Estimates, from a fitted model

ML-estimated bandgap [eV]:
SrAg2GeTe4 | 0.8
PrYS3 | 2.3
Zn15CsTe12HSe4 | 2.0
Cr5O4 (I4/m, no. 87) | 1.3
barium pyroborate | 5.5
Al2BaB2S7 | 3.7
GaB3 | 1.6
Al2SnPbO6 | 3.9